Estimated by a model fitted to DFT

zinc-blende BeTe (110) covered by cubic ScPt (111) was studied in ML-predicted r2SCAN+rVV10 (remark: this method failed a lab check: work of separation), where its W_sep equals 1.3 J m-2. Cmcm HfTe5(010) on P6422 TaSi2(10-11) was studied in ML-predicted r2SCAN+rVV10, where its W_sep equals 1 J m-2. Within ML-predicted r2SCAN+rVV10, Y(0001) on MgTiO3(0001) (ilmenite structure) (remark: this method failed a lab check: a work of adhesion's change between two substrates) is found to have a W_sep of 2.3 J m-2. Fd-3m PrPt2(110) on Pa-3 CuS2(100) was studied in ML-predicted r2SCAN+rVV10, where its W_sep equals 2.7 J m-2.